Properties predicted by machine learning for known or invented materials (not calculations).

Calculations on W2CoCu (space group Fm-3m) with ML-r²SCAN yield an average sound velocity of 2.75 km/s.

With ML-r²SCAN+rVV10, we obtain for triclinic C<sub>18</sub>K<sub>16</sub>O<sub>6</sub> (space group No. 1) an energy offset of the second conduction band from the first of 0.17 eV.